ML estimates for possibly hypothetical materials (not simulated directly)

Crystal, Symmetry, Functional, Valence-band hole effective mass [m_0]
Ba2Y2LuGa2F15, "R3c, No. 161", ML-r²SCAN, 7
RaPbTeO6, P312, ML-r²SCAN, 5
LiZrSbS4, "Imma, No. 74", ML-r²SCAN, 0.5
Mo8H24MnN2Se10Sn4, "I-4, No. 82", ML-r2SCAN+rVV10, 7